Approximate values: calculated results with some random noise added.

For a system consisting of Zn migration by the vacancy mechanism in Ta (Im-3m, bcc, on Ta's site, paired with a vacancy of Ta), the approximate r²SCAN E_b(sol–vac) (attraction positive) is about 0.4 eV.
The energy change on moving the impurity from the main interface site to the Si site in the bulk of Si0.25Ge0.75 obtained with approximate HSE for the Ge/Si0.25Ge0.75(001) heterojunction with an interfacial Ge or Si atom replaced by Sn (areal density 1.59 × 10¹⁴ cm⁻²) (remark: the alloy is an ordered stand-in) is about -0.05 eV.
The E_b (energy released on pairing) for S_O⁰ + Sn_Si⁻ -> (S_O-Sn_Si)⁻ obtained with approximate PBE0 for the (S_O–Sn_Si) defect complex in alpha-quartz silica (P3221) (remark: the host may rearrange around S_O–Sn_Si(-1)) is 0.97 eV.
The approximate HSE prediction for the E_b (energy released on pairing) for neutral defects of the (Sn_Ga–F_i) defect complex in InGaZnO4 (IGZO) (P2/m, ordered alloy structure) (remark: F_i can rearrange into a lower defect) is 2.90 eV.
When arsenic interstitial migration in α-quartz germanium dioxide (q=-1) is treated with approximate r²SCAN, the upper bound for the barrier height of long-range 3-D migration is about 1.52 eV.
This section concerns In migration by the interstitial mechanism in ZrO2 (P21/c, monoclinic, charge +1), whose upper bound for the barrier height of long-range 3-D migration in approximate r²SCAN is about 2.2 eV.
When the (B_Si–Hf_Si) defect complex in β-silicon nitride (P63/m) is treated with approximate HSE, the E_b (energy released on pairing) for E_F = E_v + E_g/2 is about 0.59 eV.
The approximate r²SCAN data give the (-/2-) thermodynamic transition level above the valence band edge for the (Li_Al–Va_N) defect complex in AlN (aluminum nitride) as 5.0 eV.
Going by approximate r²SCAN, the W_sep (unrelaxed) for MoY on amorphous SiO2 (remark: a learned potential made the glass) should be 3.34 J/m2.
For MgAl2S4/ZrS3 bilayer (remark: this method failed a lab check: barrier for holes), approximate r2SCAN+rVV10 with HSE06 band edges gives the VBO (bottom layer relative to the top layer) as about -0.9 eV.
Note that the approximate r2SCAN (Ansatz, on VASP's structure) electron Schottky barrier shift Δφ_Bn for Se_Ge at the a-Ti0.33(Si,Ge)0.67/Si0.5Ge0.5 contact (plane 5, site 3, 1 Ge + 3 Si neighbours, sample 4) is -0.4 eV.
The approximate r²SCAN value of the (-/2-) thermodynamic transition level above the valence band edge for the (Hf_Al–Ti_Al) defect complex in AlN (aluminum nitride) (remark: at or just beyond a band edge in HSE06) is 5.0 eV.
The approximate HSE functional places the E_b (energy released on pairing) for neutral defects for Ti on Hf's site next to a vacancy of Hf in HfSiO4 (I41/amd) at about 0.78 eV.
Next is the (C_Si–P_Si) defect complex in beta-silicon nitride, where approximate r²SCAN puts the (-/3-) thermodynamic transition level above the valence band edge at about 4.00 eV.
In approximate dielectric-dependent hybrid+SOC, the VBO (first layer relative to the second layer) associated with the interface of KNbO3 with SrZrO3 (substrate: PrScO3(001)) is about 0.66 eV.
For S in place of Ge or Si at the interface of Si0.5Ge0.5 on Si(111) (0.65×10¹⁴ per cm²) (remark: the alloy is an ordered stand-in), the segregation energy relative to bulk silicon at the approximate r²SCAN level of theory is 0.02 eV.
